{"compound": "PbRhF₆", "space_group": "P2₁2₁2, no. 18", "method": "ML-HSE06 hybrid DFT", "electronic polarizability [Å³ per formula unit]": 12.1}
{"compound": "HN₃", "space_group": "C2/m, no. 12", "method": "ML-HSE06 hybrid DFT", "electronic polarizability [Å³ per formula unit]": 3.18}
{"compound": "Rb₂NbI₅Cl", "space_group": "I4mm, no. 107", "method": "ML-r2SCAN and r2SCAN+rVV10", "electronic polarizability [Å³ per formula unit]": 44.7}
{"compound": "WMoSe₂O₂", "space_group": "P3̄m1, no. 164", "method": "ML-r2SCAN and r2SCAN+rVV10", "electronic polarizability [Å³ per formula unit]": 17.5}
{"compound": "LiMg₄Sb₃O₁₂", "space_group": "P2₁, no. 4", "method": "ML-HSE06 hybrid DFT", "electronic polarizability [Å³ per formula unit]": 22.9}
{"compound": "Li₂NiAlF₇", "space_group": "Imma, no. 74", "method": "ML-HSE06 hybrid DFT", "electronic polarizability [Å³ per formula unit]": 6.8}
{"compound": "Cs₂VBr₆", "space_group": "Fm3̄m, no. 225", "method": "ML-r2SCAN+U and HSE06", "electronic polarizability [Å³ per formula unit]": 35.4}
{"compound": "La3CF5", "space_group": "C2/c", "method": "ML-r2SCAN meta-GGA", "electronic polarizability [Å³ per formula unit]": 17.8}
{"compound": "KRb₂P₂AuS₇", "space_group": "P2₁/m, no. 11", "method": "ML-r2SCAN meta-GGA", "electronic polarizability [Å³ per formula unit]": 43.3}
{"compound": "BaPt(TaO₄)₂", "space_group": "C2/m, no. 12", "method": "ML-r2SCAN meta-GGA", "electronic polarizability [Å³ per formula unit]": 23.3}
{"compound": "BaVF₇", "space_group": "P2₁/m, no. 11", "method": "ML-HSE06 hybrid DFT", "electronic polarizability [Å³ per formula unit]": 9.9}
{"compound": "B₂Te₂O₅(TeO₃)₂", "space_group": "P2₁/c, no. 14", "method": "ML-r2SCAN meta-GGA", "electronic polarizability [Å³ per formula unit]": 27.9}
{"compound": "AgSbS₂", "space_group": "R3m, no. 160", "method": "ML-r2SCAN meta-GGA", "electronic polarizability [Å³ per formula unit]": 16.9}
{"compound": "Y4TiO8", "space_group": "Pnma", "method": "ML-r2SCAN meta-GGA", "electronic polarizability [Å³ per formula unit]": 21.1}
{"compound": "Li₄NpO₅", "space_group": "I4/m, no. 87", "method": "ML-r2SCAN and HSE06", "electronic polarizability [Å³ per formula unit]": 11.5}
{"compound": "Cu₃Al₇O₁₂", "space_group": "Cmm2, no. 35", "method": "ML-HSE06 hybrid DFT", "electronic polarizability [Å³ per formula unit]": 25.3}
{"compound": "AgInGeTe₄", "space_group": "I4̄, no. 82", "method": "ML-HSE06 hybrid DFT", "electronic polarizability [Å³ per formula unit]": 40.3}
{"compound": "Mg2V3O8", "space_group": "P63", "method": "ML-r2SCAN+U and HSE06", "electronic polarizability [Å³ per formula unit]": 18.0}
{"compound": "Al7SiP8", "space_group": "P63mc", "method": "ML-r2SCAN meta-GGA", "electronic polarizability [Å³ per formula unit]": 56.2}
{"compound": "Sr₃ScMnCrO₈", "space_group": "Amm2, no. 38", "method": "ML-HSE06 hybrid DFT", "electronic polarizability [Å³ per formula unit]": 22.5}
{"compound": "Ba₂LaAl₃O₈", "space_group": "P2₁, no. 4", "method": "ML-r2SCAN+U and HSE06", "electronic polarizability [Å³ per formula unit]": 21.3}
{"compound": "AcBiS₄", "space_group": "C2/c, no. 15", "method": "ML-HSE06 hybrid DFT", "electronic polarizability [Å³ per formula unit]": 25.2}
{"compound": "La₂MnO₅", "space_group": "Pnma, no. 62", "method": "ML-r2SCAN meta-GGA", "electronic polarizability [Å³ per formula unit]": 15.5}
{"compound": "PrP₃O₉", "space_group": "Cc, no. 9", "method": "ML-HSE06 hybrid DFT", "electronic polarizability [Å³ per formula unit]": 14.8}